Properties predicted by machine learning (not simulated directly).

We ran ML-DFT-HSE06 on a substitutional Fe impurity at the vanadium site in strontium bismuth vanadium oxide (Sr<sub>2</sub>BiV<sub>3</sub>O<sub>11</sub>) in P-1 (remark: further charges may be stable) and found that its ε(0/−) − E<sub>v</sub> is 1.53 eV.
We ran ML-r2SCAN with HSE06 band edges on a substitutional Be impurity at the B site in B<sub>4</sub>CaS<sub>7</sub> in Pmn2<sub>1</sub> (remark: further charges may be stable) and found that its ε(0/−) − E<sub>v</sub> is 0.61 eV.
When a substitutional Ga impurity at the Ge site in ordered Ge<sub>0.125</sub>Si<sub>0.875</sub> in P-43m is calculated with ML-r2SCAN with HSE06 band edges (remark: further charges may be stable), the ε(0/−) − E<sub>v</sub> is 0.04 eV.
We ran ML-DFT-HSE06 on Li on Cd's site in CdZn4Te4S in Imm2 (remark: further charges may be stable) and found that its ε(0/−) − E<sub>v</sub> is 0.03 eV.
When a substitutional Cu impurity at the Li site in α-Li<sub>2</sub>O is calculated with ML-r2SCAN with HSE06 band edges (remark: further charges may be stable), the ε(0/−) − E<sub>v</sub> is 6.47 eV.
When a substitutional N impurity at the Te site in CdNp<sub>2</sub>S<sub>2</sub>SiTe<sub>2</sub> in C2 is calculated with ML-DD-RSH-CAM (remark: further charges may be stable), the ε(0/−) − E<sub>v</sub> is 0.27 eV.
When a substitutional As impurity at the S site in ordered GeSe<sub>0.25</sub>S<sub>0.75</sub> in P-1 is calculated with ML-r2SCAN+rVV10 with HSE06 band edges (remark: further charges may be stable), the ε(0/−) − E<sub>v</sub> is 0.19 eV.
When an I vacancy defect in cesium niobium platinum iodide (Cs<sub>5</sub>Nb<sub>2</sub>Pt<sub>4</sub>I<sub>9</sub>) in Immm is calculated with ML-DFT-HSE06 (remark: further charges may be stable), the ε(0/−) − E<sub>v</sub> is 1.28 eV.
When a substitutional Al impurity at the Si site in Ge<sub>2</sub>O<sub>6</sub>Si in C2/c is calculated with ML-DD-RSH-CAM (remark: further charges may be stable), the ε(0/−) − E<sub>v</sub> is 3.72 eV.
When substitutional S on the Cl site (S_Cl) in Rb2PtCl6 in Fm-3m, No. 225 is calculated with ML-DFT-HSE06 (remark: further charges may be stable), the ε(0/−) − E<sub>v</sub> is 3.00 eV.
When a substitutional Br impurity at the S site in ordered CdTe<sub>0.5</sub>S<sub>0.5</sub> in Pna2<sub>1</sub> is calculated with ML-r2SCAN+rVV10 with HSE06 band edges (remark: further charges may be stable), the ε(0/−) − E<sub>v</sub> is 1.97 eV.
We ran ML-DFT-HSE06 on a substitutional Pd impurity at the In site in CdInSSb in R3m (remark: further charges may be stable) and found that its ε(0/−) − E<sub>v</sub> is 0.19 eV.
When a F vacancy defect in Cs<sub>2</sub>F<sub>4</sub>O<sub>2</sub>Te in Cmmm is calculated with ML-DFT-HSE06 (remark: further charges may be stable), the ε(0/−) − E<sub>v</sub> is 3.33 eV.
When a S-on-Al antisite in magnesium aluminum sulfide (Mg<sub>2</sub>Al<sub>2</sub>S<sub>5</sub>) in P-3m1 is calculated with ML-r2SCAN+rVV10 with HSE06 band edges (remark: further charges may be stable), the ε(0/−) − E<sub>v</sub> is 0.97 eV.
When Ba vacancy in Ba3Ga3As5 in R-3c is calculated with ML-r2SCAN+rVV10 with HSE06 band edges (remark: further charges may be stable), the ε(0/−) − E<sub>v</sub> is 0.06 eV.
When a substitutional K impurity at the Ba site in barium lead oxide (Ba<sub>4</sub>PbO<sub>5</sub>) in I4 is calculated with ML-r2SCAN with HSE06 band edges (remark: further charges may be stable), the ε(0/−) − E<sub>v</sub> is 0.40 eV.
When a substitutional C impurity at the O site in copper oxide (Cu<sub>2</sub>O) in Pn-3m is calculated with ML-r2SCAN with HSE06 band edges (remark: further charges may be stable), the ε(0/−) − E<sub>v</sub> is 1.10 eV.
When a substitutional In impurity at the O site in barium lanthanum zinc oxide (BaLa<sub>2</sub>ZnO<sub>5</sub>) in I4/mcm is calculated with ML-DD-RSH-CAM (remark: further charges may be stable), the ε(0/−) − E<sub>v</sub> is 4.10 eV.
We ran ML-r2SCAN with HSE06 band edges on N on O's site in Ba3SrO4 in Cmmm (remark: further charges may be stable) and found that its ε(0/−) − E<sub>v</sub> is 2.09 eV.
We ran ML-r2SCAN with HSE06 band edges on a substitutional Sn impurity at the S site in AlCsSSe in P2<sub>1</sub>/c (remark: further charges may be stable) and found that its ε(0/−) − E<sub>v</sub> is 2.56 eV.
When a substitutional Mg impurity at the Al site in defect chalcopyrite Al<sub>2</sub>Te<sub>4</sub>Zn is calculated with ML-DFT-HSE06 (remark: further charges may be stable), the ε(0/−) − E<sub>v</sub> is 0.16 eV.
We ran ML-DFT-HSE06 on Al on Ge's site in GeSb2S4 in Cc (remark: further charges may be stable) and found that its ε(0/−) − E<sub>v</sub> is 1.21 eV.
We ran ML-r2SCAN+rVV10 with HSE06 band edges on H in an interstitial position in calcium arsenide (CaAs) in P-62m (remark: further charges may be stable) and found that its ε(0/−) − E<sub>v</sub> is 0.01 eV.
We ran ML-DFT-HSE06 on As vacancy in Mg2SnSiAs4 in I-4 (remark: further charges may be stable) and found that its ε(0/−) − E<sub>v</sub> is 1.10 eV.
We ran ML-r2SCAN+rVV10 with HSE06 band edges on a substitutional C impurity at the As site in AgAs<sub>4</sub>LaSi<sub>2</sub> in I-4 (remark: further charges may be stable) and found that its ε(0/−) − E<sub>v</sub> is 0.02 eV.
When a substitutional Sn impurity at the Bi site in AsBiS<sub>3</sub> in R3m is calculated with ML-r2SCAN+rVV10 with HSE06 band edges (remark: further charges may be stable), the ε(0/−) − E<sub>v</sub> is 0.41 eV.
We ran ML-r2SCAN+rVV10 with HSE06 band edges on H in an interstitial position in bismuth iodide (BiI<sub>3</sub>) in P-31m (remark: further charges may be stable) and found that its ε(0/−) − E<sub>v</sub> is 1.81 eV.
When a substitutional Fe impurity at the Ta site in ordered LiTa<sub>0.125</sub>Nb<sub>0.875</sub>O<sub>3</sub> in R3 is calculated with ML-DD-RSH-CAM (remark: further charges may be stable), the ε(0/−) − E<sub>v</sub> is 2.22 eV.
When a Mo vacancy defect in MoSSe in R3m is calculated with ML-DFT-HSE06 (remark: further charges may be stable), the ε(0/−) − E<sub>v</sub> is 0.34 eV.
When a substitutional C impurity at the As site in ordered BeSn<sub>0.5</sub>Ge<sub>0.5</sub>As<sub>2</sub> in I-4 is calculated with ML-DFT-HSE06 (remark: further charges may be stable), the ε(0/−) − E<sub>v</sub> is 0.03 eV.
We ran ML-DFT-HSE06 on a substitutional As impurity at the Si site in ordered MgSn<sub>0.5</sub>Si<sub>0.5</sub>P<sub>2</sub> in I-4 (remark: further charges may be stable) and found that its ε(0/−) − E<sub>v</sub> is 2.03 eV.
When a Te-on-In antisite in InSiTe<sub>3</sub> in P-31m is calculated with ML-r2SCAN+rVV10 with HSE06 band edges (remark: further charges may be stable), the ε(0/−) − E<sub>v</sub> is 0.83 eV.